# Output of a DFT surrogate for real and hypothetical materials (not simulated directly)

Calculations on PdMnF6 (space group C2/m) with ML-r2SCAN+U shifted to the HSE06 gap yield a predicted excess of the optical onset over the energy gap of 0.123 eV.
With ML-r2SCAN+U shifted to the HSE06 gap, we obtain for S5V4O12 (space group C2/c) a predicted excess of the optical onset over the energy gap of 0.064 eV.